Provenance: each value below was estimated by a machine-learned model emulating the named method, and none was calculated or measured. Some random noise has been added.

In ML-predicted HSE, the complex binding energy (neutral defects, positive = bound) associated with Ca on Ge's site next to interstitial Fe in diamond-cubic Ge (Fd-3m) is 2.1 eV.
Question: For an interstitial hafnium atom where HfGe (FeB type) meets Si(100) (remark: an idealized interface), what is the dopant segregation energy (best interface site relative to the semiconductor interior, negative if the interface is preferred) in ML-predicted r²SCAN? Answer: -3.2 eV.
According to ML-predicted HSE, the stepwise interstitial binding energy for the complex formed when a single lithium interstitial joins a dopant-vacancy complex of composition TeV in Si (remark: all defects neutral) equals 1.35 eV.
Using ML-predicted r²SCAN, we find that the relaxed work of separation for Pb(001) bonded to Ti-terminated 211 MAX-structured Ti$_{2}$AlC(0001) with carbon at 0.88 monolayer coverage in between (remark: not checked against measurements) is about 1.3 J/m2.
Based on ML-predicted HSE, the binding energy (positive if they attract) (between neutral defects) for the Ti_i-V_O associate in anatase TiO2 (I41/amd) is estimated at -0.3 eV.
The short answer is that the ML-predicted r²SCAN dopant segregation energy for the Mo$_{3}$Ge (A15)/Si(100) heterointerface hosting substitutional beryllium (remark: an idealized interface) is -1.66 eV.
Note on Ni on Si's site next to interstitial S in zinc-blende SiGe (F-43m, an ordered alloy): binding energy (positive if they attract) (between neutral defects) with ML-predicted HSE is 1.0 eV.
For the Cu(111)/rock salt-structured LiF(110) interface after the addition of boron at a coverage of 0.15 ML (remark: this method failed a lab check: a work of adhesion's change between two substrates), we find the ML-predicted r²SCAN+rVV10 relaxed work of separation (cost per unit area of detaching the film, with the impurity on the more favourable face) to be 0.95 J/m2.
